Estimates, from a fitted model

# ML-estimated forbidden gap [electron-volts]; ML-estimated volume per atom [Å³ per atom]; ML-estimated Debye characteristic temperature [K]
FeAs2Se4 (C2/m) is 0.8 23.0 190
Cu3NbS3.65Se0.35 is 2.5 20.4 290
K0.8Cs2.2Bi2Br9 is 2.6 38.1 120
Ho0.9Gd0.1N is 1.6 14.48 470
Lu3TaO7 is 4.4 12.75 410
Cd8Si4S15 is 3.0 22.5 250
MgO0.9F0.1 is 7.8 9.58 870
LiTaS2 is 1.4 15.42 370
Mn2TiS6 is 1.0 18.60 330
In1.7Ga0.3HgSe4 is 1.5 27.6 180
RbSc(SO3)2 is 5.5 15.76 320
Cd2AsSbSe5 is 1.5 26.1 180
Be0.99Cd0.01SiP2 is 2.1 16.57 640
TiNbN3 is 1.3 10.53 600
Cr2SeCl2O11 is 2.4 16.64 230
NdSbFe2O6 is 1.7 11.91 440
RbBa2Ta3O10 is 3.6 15.05 360
Cs3Cu5Sn2SbS11 is 1.6 24.7 230
Ba2B2SO8 is 6.8 13.51 380
Mg2InAgO4 is 3.0 12.15 420
AgBiTe1.8Se0.2 is 0.20 29.1 160
Cs5Cd21S23 is 2.5 26.6 200
GaN0.78Sb0.22 is 1.0 14.51 450
Ge2Bi0.94Sb1.06Te2Se3 is 0.57 27.3 190